Calculated results with some random noise added

{"compound": "ordered Hf0.5Zr0.5O2", "space_group": "Pc, monoclinic", "system": "defect pair of a substitutional Sr impurity at the Hf site and a substitutional Ta impurity at the Hf site (Sr_{Hf}–Ta_{Hf}), ordered alloy structure", "method": "approximate hybrid DFT (HSE06)", "(3-/2-) CTL above the VBM [eV]": 4.79}
{"compound": "α-quartz silica", "space_group": "P3_221, trigonal", "system": "defect pair of a substitutional P impurity at the Si site and F at an interstitial site (P_{Si}–F_{i})", "method": "approximate hybrid DFT (HSE06)", "remark": "P_Si–F_i(0) is lower with its parts further apart", "(0/+) CTL above the VBM [eV]": 0.79}